PdZrF8 (space group P21) by ML-r2SCAN+rVV10 → electron effective mass 4 m_0
gallium arsenide (space group F-43m), Fe atom occupying a Ga lattice site (Fe_Ga) by ML-r2SCAN with HSE06 band edges (remark: further charges may be stable) → (0/-) CTL above the VBM 0.6 eV
Ti5Te (space group Cmcm) by ML-r²SCAN → ΔHf -0.2 eV atom⁻¹
samarium orthoantimonate (space group C2/c) by ML-r²SCAN → effective mass (holes) 3 m_0